These calculated values have been blurred a little, so none is exact

According to approximate HSE06, Ru interstitial, q = +2 in ZrSiO4 (space group I41/amd) (zircon-type) (remark: At the highest saddle the closed shell isn't the lowest electronic state; If the spin changes on the way, to 2 unpaired electrons, the barrier in r2SCAN could be as low as 1.82 eV; If the spin changes on the way, to 2 unpaired electrons, the barrier in HSE06 could be as low as 1.93 eV) has a migration barrier (along [0 0 1]) of 2.1 eV.
According to approximate HSE06, the F_O-H_i pair in theta-Al2O3 (space group C2/m) has a +2/0 ionization level above the VBM of 3.46 eV.
At the approximate r2SCAN level, Fe atom at an interstitial site in the +3 charge state in Y3Al5O12 (space group Ia-3d) (garnet, unpaired electrons: 5) shows a kinetic barrier to long-range diffusion (in all three dimensions) of 1.23 eV.
According to approximate HSE06, N on Te's site next to interstitial H in cubic ZnTe has a binding energy at E_F = the valence band's top of 2.48 eV.
According to approximate HSE06, the V_Ge-V_Ge pair in germanium has a thermodynamic charge transition level (-3/-4) from the valence band of 1.21 eV.
At the approximate HSE06 level, a vacancy left by a missing Hf atom and the H_i defect side by side in HfZrO4 (space group Pc) (an ordered alloy) (remark: the host may rearrange around v_Hf–H_i(+1); the host may rearrange around v_Hf–H_i(0)) shows a transition level above valence band (+1/0) of 0.93 eV.
According to approximate HSE06, the He interstitial, q = 0 in hexagonal La2O3 (remark: The lowest form's or the saddle's largest moves, in the smaller cell and then in HSE06, add up to over 0.8 Å, so HSE06's value is less sure) has a migration enthalpy (within the (0 0 1) plane) of 0.58 eV.
At the approximate HSE06 level, interstitially diffusing Mg [+2] in ZrO2 (monoclinic) shows a kinetic barrier to long-range diffusion (in all three dimensions) of 2.82 eV.
According to approximate HSE06, the nearest-neighbour pair of Si on the Hf sublattice and a vacant Hf site in m-HfO2 (remark: Si_Hf–v_Hf(-4) may not be converged; Si_Hf–v_Hf can rearrange into a lower defect; v_Hf(-4) may not be converged) has a binding energy of the complex formed via Si_Hf(0) + v_Hf(-4) → Si_Hf–v_Hf(-4) of 2.07 eV.
According to approximate HSE06, the B_Si-Zn_Si complex in silicon has a binding energy (attraction positive) for B_Si(-1) + Zn_Si(-1) → B_Si–Zn_Si(-2) of -0.35 eV.
At the approximate HSE06 level, a vacancy on the Se site beside In replacing a Zn atom in zinc-blende ZnSe shows an energy gain upon In_Zn(+1) + v_Se(0) → In_Zn–v_Se(+1) of 0.83 eV.
At the approximate HSE06 level, the V_O defect immediately neighbouring a vacancy on the La sublattice in rhombohedral LaAlO3 (space group R-3c) shows a ε(-1/-2) above the valence band maximum of 3.94 eV.
At the approximate HSE06 level, Hf atom at an interstitial site in the +4 charge state in zinc-blende GaP shows a migration barrier (in all three dimensions) of 2.47 eV.
According to approximate r2SCAN, vacancy-mediated Al diffusion in ZrN (space group Fm-3m) (rock-salt, on Zr's site, paired with a vacancy of Zr) (remark: The lowest form has the vacancy as far from the guest as the definition allows, so they may repel, and be kept together only by the definition) has a hopping barrier for long-range diffusion (in all three dimensions) of 4.18 eV.
At the approximate HSE06 level, a W_In substitution beside a Hf atom occupying an In site in InGaZnO4 (space group P2/m) (an ordered alloy) shows a transition level above valence band (+3/+2) of 2.39 eV.
At the approximate HSE06 level, substitutional N on the O sublattice paired with N replacing an O atom in sinoite (Si2N2O) shows a stabilization energy of the pair in N_O(0) + N_O(0) → N_O–N_O(0) of 0.42 eV.
At the approximate HSE06 level, F on O's site next to Mg on Ti's site in rutile TiO2 (remark: sensitive to the host's soft mode; the host may rearrange around F_O–Mg_Ti(+1)) shows a +1/-1 level, VBM-referenced of 0.31 eV.
According to approximate HSE06, La on Sr's site next to a vacancy of Sr in tetragonal SrTiO3 (remark: sensitive to the host's soft mode; the perfect host can distort, which the reference lacks) has a binding energy (positive if they attract) (Fermi level at mid-gap) of -0.2 eV.
According to approximate HSE06, a vacant W site beside C on the S site in 2H-WS2 (space group P63/mmc) has a fixed-charge binding energy for C_S(0) + v_W(-1) → C_S–v_W(-1) of 1.24 eV.
At the approximate HSE06 level, a single Si atom replacing Zn in the first coordination shell of a single Si atom replacing Zn in B4 ZnO (remark: Si_Zn–Si_Zn(+4) may not be converged) shows a binding energy (positive if they attract) (between neutral defects) of -1.89 eV.
At the approximate HSE06 level, the Sn_Ga-Sn_Ga complex in wurtzite GaN shows a reaction energy gain for Sn_Ga(+1) + Sn_Ga(+1) → Sn_Ga–Sn_Ga(+2) of -0.84 eV.
At the approximate HSE06 level, one C atom in place of a host As atom directly beside the V_Ga defect in zinc-blende GaAs (remark: C_As–v_Ga(0) can rearrange into a lower defect; the host may rearrange around C_As–v_Ga(0); C_As–v_Ga can rearrange into a lower defect; v_Ga can rearrange into a lower defect) shows a binding energy at E_F = the valence band's top of 0.27 eV.
According to approximate r2SCAN, migration of interstitial Ag in SiO2 (space group P3221) (α-quartz, charge 0, unpaired electrons: 1) (remark: The lowest form's or the saddle's largest moves, in the smaller cell and then in HSE06, add up to over 0.8 Å, so HSE06's value is less sure) has an activation energy for migration (along [0 0 1]) of 0.32 eV.
At the approximate HSE06 level, the Fe_Ga-S_O pair in beta-Ga2O3 (remark: Fe_Ga–S_O(+5) may not be converged; Fe_Ga–S_O(+4) may not be converged; the host may rearrange around Fe_Ga–S_O(+5)) shows a +5/+4 level, VBM-referenced of 0.93 eV.